Surrogate-model predictions

[ML-HSE06 hybrid DFT] beta-Ga2O3, magnesium–tantalum defect pair (Mg_Ga–Ta_Ga): binding energy (energy released on pairing) for Fermi level at the host's own trapped hole's level = 0.28 eV
[ML-HSE06 hybrid DFT] InGaZnO4 (P2/m), germanium–fluorine defect pair (Ge_Zn–F_i), an ordered alloy: binding energy (energy released on pairing) for Ge_Zn²⁺ + F_i⁰ -> (Ge_Zn-F_i)²⁺ = -0.02 eV
[surrogate HSE06 hybrid DFT] Cu2O (Pn-3m), chlorine–scandium defect pair (Cl_O–Sc_Cu): binding energy (energy released on pairing) for Fermi energy at the conduction band edge = 0.37 eV
[surrogate HSE06 hybrid DFT] wurtzite GaN (P63mc), Br on N's site next to interstitial Ga: binding energy (energy released on pairing) for Br_N⁰ + Ga_i⁺ -> (Br_N-Ga_i)⁺ = 0.48 eV
[ML-estimated HSE06 hybrid DFT] monoclinic HfO2 (P2_1/c), scandium–selenium defect pair (Sc_Hf–Se_O): binding energy (energy released on pairing) for neutral defects = 1.69 eV
[ML-estimated HSE06 hybrid DFT] alpha-Al2O3 (R-3c), zirconium–manganese defect pair (Zr_Al–Mn_i): binding energy (energy released on pairing) for Zr_Al⁺ + Mn_i⁺ -> (Zr_Al-Mn_i)²⁺ = 0.01 eV
[ML-estimated HSE06 hybrid DFT] bixbyite Sc2O3, silver–nitrogen defect pair (Ag_Sc–N_O): binding energy (energy released on pairing) for neutral defects = 2.49 eV